README: all listed values are machine-learned estimates of what the stated method would give and should not be cited as calculations or measurements. Some random noise has been added.

For the Y_Zn–Ta_i complex in cubic ZnS, the binding energy (positive if they attract) (between neutral defects) expected from ML-HSE06 is 0.48 eV.
The ML-r2SCAN number for the interface segregation energy of Se on the Si sublattice at the boundary between Si(111) and a film of Ta3Sn (remark: an idealized interface) is -1.8 eV.
With ML-HSE06, the binding energy (positive if they attract) (between neutral defects) for Auᵢ-O_Ge in zinc-blende Si₀.₅Ge₀.₅ (ordered alloy) is 2.9 eV.
Next is the S interstitial attached to a single Ga3V defect in diamond-cubic Ge (Fd-3m), where ML-HSE06 puts the neutral-interstitial binding energy at 5.38 eV.
The association energy (energy cost of separating the pair) for neutral defects for a defect pair of Cl incorporated on the O sublattice and Ni incorporated on the Si sublattice in zircon (ZrSiO₄), according to ML-HSE06, is 6.33 eV.
The entry for Sb(0001) on Fe2P-type Pd2Si(11-21) with B at 12.2 atoms per nm² trapped beneath the film (remark: this method has passed no lab check, and failed one on pairs that react) records the ML-r2SCAN+rVV10 impurity-modified work of separation as 0.5 J m-2.
When Fe at an interstitial site at the boundary between Si(001) and a film of a-Sc0.9Hf0.1O1.55 (remark: an idealized interface; a learned potential made the glass) is treated with ML-r2SCAN, the interface segregation energy (referenced to the dopant inside the semiconductor, negative if the best interface site attracts it) is 0.57 eV.
The predicted binding energy (positive if they attract) (between neutral defects) for the Mn_Si-Hf_Ge complex in zinc-blende SiGe (long-range-ordered alloy), using ML-HSE06, is about 1.9 eV.
For a layer of Mg(0001) on a substrate of CrB-type YSi(010) with 6.1e14 atoms/cm² of O sandwiched between them (remark: not checked against measurements), ML-r2SCAN gives the relaxed interfacial work of separation as 1.43 J m-2.
For the relaxed work of separation (impurity left on the energetically preferred surface) for the Mo(110)/rock salt-type NbC(001) boundary decorated with C at 1/3 monolayer coverage (remark: this method has passed no lab check, and failed one on pairs that react), the ML-r2SCAN+rVV10 value is about 3.00 J m-2.
With the ML-HSE06 functional, the association energy (neutral pair from neutral constituents, energy released on pairing) for a defect pair of a Ga substitutional on Be and a Ba substitutional on Be (Ga(Be)–Ba(Be)) in wurtzite BeO works out to 0.54 eV.
Question: For Pt at an interstitial site at the interface of PdGa (relaxed from COD 8103055) on Si(110) (remark: an idealized interface), what is the segregation energy (final minus initial energy as the dopant leaves the semiconductor interior for the best interface site) in ML-r2SCAN? Answer: about -2.4 eV.
For a system consisting of Bi at a site normally held by Si at the plane of contact between YSi and SiGe(001) (remark: an idealized interface), the ML-r2SCAN bulk-to-interface segregation energy is -0.9 eV.
The entry for an Al–Au defect pair (Al<sub>i</sub>–Au<sub>i</sub>) in ceria (CeO<sub>2</sub>) (Fm-3m, cubic) records the ML-HSE06 binding energy (positive if they attract) (between neutral defects) as 2.2 eV.
Result for the Ti interstitial at the junction of Lu and SiGe(001) (remark: an idealized interface), ML-r2SCAN level, dopant segregation energy (best interface site relative to the semiconductor interior, negative if the interface is preferred): -1.1 eV.
[ML-HSE06] The binding energy of the complex for neutral pair from neutral constituents (energy cost of separating the pair) for the fluorine–niobium complex (F(O)–Nb(i)) in beta-gallium(III) oxide (C2/m) is -1.1 eV.
For reference, the ML-HSE06 binding energy (positive if they attract) (between neutral defects) for a Te$_{\mathrm{Ge}}$-In$_{\mathrm{Ge}}$ pair in Ge is about 1.49 eV.
